Estimates, from a fitted model

For each compound: ML-estimated a-axis lattice constant [Å]; ML-estimated Debye temperature [K]; ML-estimated formation enthalpy [eV/atom]; ML-estimated volume per atom [Å³]
Li6NbO5Br (F-43m, cubic): 7.9, 489, -2.39, 11.57
EuGd3GeTe7 (P63, hexagonal): 11.7, 181, -1.34, 30.9
Rh6WO12 (R-3, rhombohedral): 7.0, 426, -1.19, 10.65
NaSrAsO4 (P31c, trigonal): 6.6, 387, -2.40, 14.26
Er10Cd3Pd (P63/mmc, hexagonal): 9.3, 199, -0.35, 27.0
EuNb4Bi2 (I4/mcm, tetragonal): 9.5, 207, -0.32, 22.4
YIn2Fe2 (I4/mmm, tetragonal): 4.93, 264, -0.21, 19.40
Rb6Ba4Ag12S13 (Im-3, cubic): 6.7, 195, -1.00, 26.3
FeCo2P2O8 (I41cd, tetragonal): 8.0, 459, -2.07, 11.57
AsPtSe (P213): 5.95, 266, -0.44, 18.70
H2PbCr2O8 (R-3m, rhombohedral): 6.8, 275, -1.49, 12.56
Cd4OI6 (P63mc, hexagonal): 8.9, 116, -0.79, 33.6
PdAl4 (I4/mmm, tetragonal): 6.27, 426, -0.41, 16.32
HoZrBi (F-43m, cubic): 4.56, 195, -0.72, 25.7
Y3TiSb5 (P63/mcm, hexagonal): 8.9, 265, -1.02, 24.8
NiAsH3CO4 (R-3, rhombohedral): 8.6, 362, -0.96, 10.95
CeH3CSeO7 (P43, tetragonal): 7.4, 354, -1.73, 11.43
AsH6CN3F6 (R-3m, rhombohedral): 7.9, 248, -1.11, 10.38
Cs3La2C4O12F (P63/mmc, hexagonal): 7.0, 299, -2.46, 16.04
CaAu3Al7 (R-3c, rhombohedral): 8.6, 325, -0.44, 17.96
NdSb12Rh4 (Im-3): 9.3, 255, -0.46, 23.7
CsHf2As2 (I4/mmm): 4.37, 202, -0.88, 26.4
Pb0.8Cd0.2F2 (Fm-3m, cubic): 6.6, 226, -2.35, 16.25
Pd0.986Sn0.014 (Fm-3m, cubic): 4.69, 271, -0.04, 14.94